Calculated results with some random noise added

## Hf0.5Zr0.5O2 in hafnia's polar orthorhombic form, with Hf and Zr in alternate (001) planes, Ga in place of one Hf atom next to Sr replacing a Hf atom
approximate HSE06 results
remark: the host may rearrange around Ga_Hf–Sr_Hf(-1)
-1/-3 charge-state transition energy above the VBM: 2.07 eV

## monoclinic Ga2O3, C on O's site next to Li on Ga's site
approximate HSE06 results
remark: C_O–Li_Ga(-1) has rearranged away from the named sites; C_O–Li_Ga(-2) has rearranged away from the named sites
ε(-1/-2) above the valence band maximum: 3.58 eV

## HfO2 (Pca21), 1NN complex of the H interstitial with the Ta-on-Hf substitution
approximate HSE06 results
E(+2/0) − E_VBM: 3.76 eV

## α-quartz SiO2 (P3221), Hf_Si substitutional defect next to interstitial F
approximate HSE06 results
remark: the host may rearrange around Hf_Si–F_i(0); Hf_Si–F_i can rearrange into a lower defect
0/-1 level, VBM-referenced: 1.76 eV

## θ-Al2O3, F_O-N_O pair
approximate HSE06 results
+1/0 level, VBM-referenced: 2.07 eV